Surrogate-model predictions

We ran ML-predicted r2SCAN+rVV10 on cubic LaCd(110) with a hexagonal Zr5Ge3(10-10) overlayer and found that its work of separation per unit area is 2.57 J m-2.